* Pnnm CaCl2 (100) deposited on P42/nmc ZrO2 (101): ML-r²SCAN+rVV10 with HSE06 band edges conduction band offset (CaCl2 relative to ZrO2) 1.46 eV
* Pnma SrTa2O6 (001) deposited on P-43m Cu3VSe4 (110): ML-r²SCAN+rVV10 with HSE06 band edges conduction band offset (SrTa2O6 relative to Cu3VSe4) 0.19 eV
* R-3m RbPrSe2 (0001) deposited on P42/mnm GeO2 (100): ML-r²SCAN+rVV10 with HSE06 band edges (remark: 4f levels left out) conduction band offset (RbPrSe2 relative to GeO2) 2.46 eV
* Cmcm Ta3N5 (001) deposited on Pm-3m SrTiO3 (110): ML-r²SCAN+rVV10 with HSE06 band edges conduction band offset (Ta3N5 relative to SrTiO3) 0.62 eV
* C2/c VS4 (11-1) deposited on C2/m AlNbO4 (001): ML-r²SCAN+rVV10 with HSE06 band edges conduction band offset (VS4 relative to AlNbO4) -0.66 eV
* I-42d ZnSnSb2(100) on Immm CsS(101): ML-r²SCAN+rVV10 with HSE06 band edges conduction band offset (ZnSnSb2 relative to CsS) -1.26 eV
* Pbam Ca2SnO4(010) on Pnma Bi2S3(100): ML-r²SCAN+rVV10 with HSE06 band edges conduction band offset (Ca2SnO4 relative to Bi2S3) 1.39 eV
* I-42d AgAlS2 (101) deposited on I-42m Cu2HgSiTe4 (001): ML-r²SCAN+rVV10 with HSE06 band edges conduction band offset (AgAlS2 relative to Cu2HgSiTe4) 1.17 eV
* Pm-3m CsBr(110) on Fm-3m LiBr(100): ML-r²SCAN+rVV10 with HSE06 band edges conduction band offset (CsBr relative to LiBr) -0.31 eV
* P-43m Cu3TaSe4 (110) deposited on Fd-3m Gd2Ti2O7 (100): ML-r²SCAN+rVV10 with HSE06 band edges (remark: 4f levels left out) conduction band offset (Cu3TaSe4 relative to Gd2Ti2O7) 0.40 eV
* P-4m2 Si3Ge (110) [diamond structure (100)] deposited on I-42d CuInTe2 (001): ML-r²SCAN+rVV10 with HSE06 band edges conduction band offset (Si3Ge relative to CuInTe2) -0.18 eV
* Pnma CaZrO3 (001) deposited on Pa-3 RuTe2 (110): ML-r²SCAN+rVV10 with HSE06 band edges conduction band offset (CaZrO3 relative to RuTe2) 2.62 eV
* R-3m NaYS2(10-14) on Cmce P(010): ML-r²SCAN+rVV10 with HSE06 band edges conduction band offset (NaYS2 relative to P) 1.58 eV
* C2/c Nb2O5 (100) deposited on Fd-3m MgAl2O4 (110): ML-r²SCAN+rVV10 with HSE06 band edges conduction band offset (Nb2O5 relative to MgAl2O4) -3.08 eV
* P63mc MgTe (11-20) deposited on F-43m AlAs (110): ML-r²SCAN+rVV10 with HSE06 band edges conduction band offset (MgTe relative to AlAs) 0.53 eV
* P-3m1 Cs2PtC2(11-20) on I-42d CuBS2(101): ML-r²SCAN+rVV10 with HSE06 band edges conduction band offset (Cs2PtC2 relative to CuBS2) -0.40 eV